Surrogate-model predictions for known or invented materials.

formula, symmetry, theory, result
Na2FeI4, "Amm2, No. 38", ML-r2SCAN+U+rVV10 and HSE06, high-frequency relative permittivity 3.6
ordered Mg0.8Cd0.2S, "P3m1, No. 156", ML-HSE06, high-frequency relative permittivity 4.0
ordered GaSb0.75As0.25, "P-43m, No. 215", ML-r²SCAN, electronic contribution to the dielectric constant from r2SCAN 15
Na2Li2TaN3, "Ibca, No. 73", ML-HSE06, high-frequency relative permittivity 4.3
Ag2Si3O7, Cmc21, "ML-HSE06, on the structure from r2SCAN", high-frequency dielectric constant (HSE06) 2.8
TiGe2O6, Pnnm, ML-r²SCAN, high-frequency relative permittivity 5.0
BaSrHfTiF12, "Fm-3m, No. 225", ML-HSE06, high-frequency relative permittivity 2.0
SrLaAuTe2S, "Cmcm, No. 63", ML-HSE06, high-frequency relative permittivity 8